Surrogate-model predictions

formula, symmetry, case, theory, remark, result
sphalerite-type CdTe, -, vacancy on the cadmium site beside lithium replacing a cadmium atom, surrogate HSE06, shallow levels aren't counted, thermodynamic 0/-1 level above the valence band 0.1 eV
beta-Si3N4, P63/m, complex of carbon substituting for silicon and a sodium atom at an interstitial site, ML-estimated HSE06, shallow levels aren't counted, transition level above valence band (0/-1) 3.27 eV
ZrO2, P42/nmc, "Mn migration by the vacancy mechanism, tetragonal, on Zr's site, paired with a vacancy of Zr, charge -4", ML-predicted HSE06, -, migration barrier 3 eV
HfSiO4, I41/amd, F substituting for O in the first coordination shell of substitutional Sr on the Si site, ML-HSE06, shallow levels aren't counted, +2/+1 charge-state transition energy above the VBM 0.7 eV
ZnSe, F-43m, "diffusing Si interstitials in charge state +1, zinc-blende", surrogate r2SCAN, -, migration energy 0.67 eV
HfO2, Pca21, "P migration by the vacancy mechanism, polar orthorhombic, on O's site, paired with a vacancy of O, charge -1", surrogate HSE06, -, migration barrier 2.91 eV
zinc-blende SiGe, F-43m, "N_Ge-Na_i complex, an ordered alloy", estimated HSE06, -, defect-pair binding energy for N_Ge(-1) + Na_i(+1) → N_Ge–Na_i(0) 0.98 eV
θ-Al2O3, -, one Sn atom in place of a host Al atom with Y substituting for Al as its nearest neighbour, ML-estimated HSE06, shallow levels aren't counted, energy of the +1/-1 transition above the valence band top 5.01 eV
α-quartz SiO2, -, complex of a F_i interstitial and an O_i interstitial, surrogate HSE06, -, charge-conserving binding energy for F_i(-1) + O_i(-2) → F_i–O_i(-3) -1.01 eV
alpha-quartz GeO2, -, Cd at a Ge site next to Ga in place of one Ge atom, surrogate HSE06, shallow levels aren't counted, transition level below conduction band (+1/0) 4.73 eV
GaAs, F-43m, "W migration by the interstitial mechanism, zinc-blende, charge 0", estimated r2SCAN, -, energy barrier for diffusion (excluding formation) 1.19 eV
wurtzite GaN, -, W-on-Ga substitution paired with the Nb-on-Ga substitution at nearest-neighbour distance, surrogate HSE06, -, "energy lowering upon pairing, Nb_Ga(+1) + W_Ga(+1) → Nb_Ga–W_Ga(+2) 0.03 eV"
β-Ga2O3, -, Ca on the Ga sublattice and one W atom in place of a host Ga atom on neighbouring sites, estimated HSE06, shallow levels aren't counted, transition level above valence band (0/-1) 3.97 eV
c-BN, -, Fe at a site normally held by B in the first coordination shell of the Fe_i defect, ML-predicted HSE06, -, binding energy with the Fermi level at the conduction band's bottom 1.31 eV
rutile SnO2, -, In_Sn-Si_Sn pair, ML-HSE06, -, binding energy of the complex formed via In_Sn(0) + Si_Sn(0) → In_Sn–Si_Sn(0) 0.72 eV
bixbyite In2O3, Ia-3, Be at an interstitial site paired with Mo substituting for In at nearest-neighbour distance, ML-HSE06, shallow levels aren't counted, E(+2/+1) − E_VBM 2.52 eV
CuAu-I ordered InGaAs2, P-4m2, "Sc on In's site next to Si on Ga's site, an ordered alloy", estimated HSE06, -, binding energy of the neutral pair -0.02 eV
HfZrO4, Pc, "Al-on-Zr substitution paired with Se substituting for O at nearest-neighbour distance, an ordered alloy", ML-HSE06, shallow levels aren't counted, +1/-1 transition level relative to the CBM (downward) 3.39 eV
4H-SiC, -, Sn-on-C substitution in the first coordination shell of the F_C substitutional defect, surrogate HSE06, -, binding energy (positive if they attract) (F_C(0) + Sn_C(0) → F_C–Sn_C(0)) 1.68 eV
Si2N2O, -, "Bi interstitial in the 0 charge state, orthorhombic", estimated r2SCAN, -, migration enthalpy 0.85 eV
zinc-blende ZnS, F-43m, Zr_Zn-H_i pair, estimated HSE06, -, defect-pair binding energy for Zr_Zn(+2) + H_i(+1) → Zr_Zn–H_i(+3) -0.75 eV
Ge, -, "Pd interstitial with charge +2, diamond-cubic", estimated r2SCAN, -, rate-limiting migration barrier 0.46 eV
hexagonal La2O3, -, single Sr atom replacing La paired with Fe occupying one La site at nearest-neighbour distance, ML-estimated HSE06, -, binding energy of the pair in charge state -2 0.02 eV
zinc-blende ZnTe, -, interstitial He in charge state 0, surrogate HSE06, -, diffusion barrier 0.65 eV
wurtzite ZnO, -, Sc on Zn's site next to interstitial Mn, estimated HSE06, -, binding energy in the neutral charge state 0.21 eV
zinc-blende InP, -, Sn on In's site next to interstitial Co, estimated HSE06, shallow levels aren't counted, E(+2/+1) − E_VBM 1.29 eV
rhombohedral LaAlO3, -, nearest-neighbour pair of the S-on-O substitution and substitutional Si on the Al site, ML-HSE06, shallow levels aren't counted, "+5/+3 level, VBM-referenced 0.91 eV"
NiSi, -, "diffusing H interstitials, orthorhombic", ML-predicted r2SCAN, -, migration barrier 0.49 eV
"crystalline InGaZnO4, with Ga and Zn ordered in rows", -, Ta_Zn-O_i complex, ML-HSE06, -, fixed-charge binding energy for Ta_Zn(+2) + O_i(-2) → Ta_Zn–O_i(0) 2.37 eV
C, Fd-3m, Sn on C's site next to Zn on C's site, surrogate HSE06, -, "binding energy, neutral complex from neutral partners 3.9 eV"
bixbyite Sc2O3, -, Cl_i interstitial beside Zr at a Sc site, ML-predicted HSE06, shallow levels aren't counted, -1/-2 level relative to the VBM 5.28 eV
alpha-SnO, P4/nmm, Te occupying one O site immediately neighbouring Sb substituting for Sn, surrogate HSE06, -, equilibrium binding energy at mid-gap 0.04 eV